Task: estimate the ML-r2SCAN meta-GGA result for CrB on diamond(001).
Answer: interface energy 4.69 J/m²

Q: What does ML-r2SCAN meta-GGA give for In2PbS4 [C2/m]?
A: The shear modulus is 22.7 GPa.

Task: estimate the ML-r2SCAN meta-GGA result for Au2AgAl2 [P4/mbm].
Answer: formation energy -0.25 eV/atom

Task: estimate the ML-r2SCAN meta-GGA result for tetragonal UTl4Se5 [I4/m] (T/K = 300).
Answer: isotopically pure lattice thermal conductivity 0.62 W/(m K)

Q: What does ML-r2SCAN meta-GGA give for CsV3O6(MnO3)2 [P63]?
A: The formation energy is -2.33 eV/atom.

Task: estimate the ML-r2SCAN+rVV10 with HSE06 band edges result for the single-layer PtSe2/RuAl(110) interface (remark: this method failed a lab check).
Answer: electron barrier 1.11 eV

Task: estimate the ML-r2SCAN meta-GGA result for the Y–Bi exchange defect in triclinic YZn2SiBiO7 [P1] (charge: 0).
Answer: energy to exchange two nearby atoms 0.12 eV

Q: What does ML-r2SCAN meta-GGA give for orthorhombic SeOClF [Pna2_1] (remark: without LO-TO splitting)?
A: The highest zone-center phonon frequency is 873 cm-1.

Q: What does ML-HSE06 hybrid DFT give for tetragonal Be4LiN3 [P-42m]?
A: The electronic permittivity is 4.25.

Task: estimate the ML-r2SCAN+rVV10 result for I4/mcm V5Si3(101) on I4/mcm AgAuF4(101) (remark: this method failed a lab check).
Answer: work of separation 4.76 J/m²

Task: estimate the ML-r2SCAN meta-GGA result for tetragonal Al2TaSc(103) surface [I4/mmm].
Answer: work function 3.82 eV

Q: What does ML-HSE06 + SOC give for the In0.9375Al0.0625As0.375P0.625–In0.5625Al0.1875Ga0.25As heterointerface, pseudomorphic on InP(001) (remark: this method failed a lab check)?
A: The electron barrier from the first layer into the second is -0.05 eV.

Task: estimate the ML-r2SCAN meta-GGA result for tetragonal In2Cr2Sc3Er9 [I4/mmm].
Answer: plasma frequency 1.65 eV

Q: What does ML-r2SCAN meta-GGA give for orthorhombic Ga3CuAu2 [Pmm2]?
A: The formation energy is -0.09 eV/atom.

Task: estimate the ML-HSE06 hybrid DFT result for orthorhombic AlLaSe3 [Pnma].
Answer: estimated band gap 1.44 eV

Task: estimate the ML-RPBE result for the (10-10) surface of Ti3Te4 [P63/m].
Answer: adsorption energy of C by RPBE 1.97 eV

Task: estimate the ML-r2SCAN with HSE06's shift result for amorphous Al58Zr19Pb16Si7 oxide (remark: a learned potential made the glass; this method failed a lab check).
Answer: estimated Tauc gap 4.52 eV

Task: estimate the ML-r2SCAN meta-GGA result for amorphous Ti48Si42C10 at 3.084 g/cm³ (remark: a learned potential made the glass).
Answer: static dielectric constant 17.8

Q: What does ML-r2SCAN meta-GGA give for HfPb on amorphous HfSiO4 with 2 O/nm² between them (remark: a learned potential made the glass; this method failed a lab check)?
A: The effective work function is 4.18 eV.

Task: estimate the ML-r2SCAN meta-GGA result for monoclinic Mo2NaO5(11-1) surface [C2/m].
Answer: work function 4.10 eV

Task: estimate the ML-r2SCAN meta-GGA result for tin in tungsten at 600 K.
Answer: free energy of segregation to grain boundaries -1.55 eV

Task: estimate the ML-r2SCAN with HSE06 band edges result for the TaSi2/H-terminated diamond(110) contact (remark: this method failed a lab check).
Answer: electron barrier 4.91 eV

Q: What does ML-HSE06 hybrid DFT give for As on Si's site in Zn2GeSiP4 [I-4] (remark: further charges may be stable)?
A: The transition level above valence band (+1/0) is 1.47 eV.

Q: What does an ML model of a learned potential give for a-Si0.56Al0.29Y0.15Ox?
A: The density is 2.81 g/cm³.